In place of calculations or measurements, all entries below give a machine-learned model's estimate of what the named method would yield. Some random noise has been added.

Note on Ta(110) on ZrO2(101) (tetragonal zirconia type) with an amount of N equivalent to 1 ML where the two meet (remark: this method failed a lab check: a work of adhesion's change between two substrates): work of adhesion (energy per area to part the interface into relaxed surfaces, leaving the impurity where the energy is lower) with ML-r2SCAN+rVV10 is 0.9 J/m².
If ML-r2SCAN+rVV10 is used for Pt(001) bonded to rock salt-type KCl(110) with 2.2 C atoms per square nanometre in between (remark: this method failed a lab check: a work of adhesion's change between two substrates), the resulting impurity-modified work of separation is about 0.8 J/m².
As for an interface between Ni2Si (Co2Si type) and Ge(110) containing the Si_Ge substitutional defect (remark: an idealized interface), the dopant segregation energy (best interface site relative to the semiconductor interior, negative if the interface is preferred) with ML-r2SCAN meta-GGA comes out at -0.7 eV.
ML-HSE06 hybrid DFT | the Cl_S–Sb_S pair in cubic ZnS | binding energy Eb (neutral pair from neutral constituents, energy cost of separating the pair) | about 2.6 eV
Entry for a monovacancy with two Sn and two Be substituted in its first shell in diamond-cubic Ge (Fd-3m): ML-HSE06 hybrid DFT total binding energy (fully separated minus clustered, neutral charge states throughout) = about 3.02 eV.
Going by ML-HSE06 hybrid DFT, the attachment energy (one extra neutral interstitial joining a neutral cluster, positive if bound) for the vacancy-dopant cluster AsV in Si with an extra Nb atom between lattice sites attached should be 2.71 eV.
The table lists the ML-r2SCAN meta-GGA interfacial segregation energy (energy at the preferred interface site, taking the semiconductor interior as zero) for a single Cr interstitial at the amorphous Sn0.6Zn0.4O1.6/Si(100) interface (remark: an idealized interface; a learned potential made the glass) as about -0.6 eV.
Result for B on Si's site next to Ca on Si's site in α-quartz SiO2 (P3221), ML-HSE06 hybrid DFT level, pairing energy for neutral defects (positive = bound): 2.3 eV.
Q: What is the ML-r2SCAN meta-GGA energy of segregation (dopant at the optimal interface site minus dopant in the semiconductor) for an interstitial F atom at the boundary between Si(100) and a film of amorphous Ge0.1Si0.9O2 (remark: an idealized interface; a learned potential made the glass)? A: -3.18 eV.
With ML-HSE06 hybrid DFT, the association energy (positive if bound) for neutral defects for the lithium-molybdenum pair (Li_i–Mo_i) in Si is 0.6 eV.
For Mg(0001) on Ti-terminated 211 MAX-type Ti2GaC(0001) with an amount of Cl equivalent to 3/4 ML trapped beneath the film (remark: not checked against measurements), the relaxed separation energy per unit area at the ML-r2SCAN meta-GGA level of theory is 0.2 J/m².
System: Ag(001) on HfO2(210) (polar orthorhombic hafnia type) with Si at 7.9 atoms per nm² trapped beneath the film (remark: this method failed a lab check: a work of adhesion's change between two substrates); functional: ML-r2SCAN+rVV10; work of separation: 1.04 J/m².
Density functional theory with ML-r2SCAN meta-GGA puts the segregation energy for Sc at an interstitial site at the interface between ZrSi and Ge(100) (remark: an idealized interface) at about -2.0 eV.
Estimated binding energy of the complex (neutral defects, energy released on pairing) for the Sc-Br pair (Sc(Si)–Br(Si)) in zincblende Si0.5Ge0.5 (F-43m, No. 216, long-range-ordered alloy) (ML-HSE06 hybrid DFT): 1.3 eV.
The ML-r2SCAN+rVV10 functional places the impurity-modified work of separation for the Cu(111)/N-terminated TaN(0001) (tungsten carbide type) boundary decorated with 3.8 N atoms per square nanometre (remark: this method has passed no lab check, and failed one on pairs that react) at 2.2 J/m².
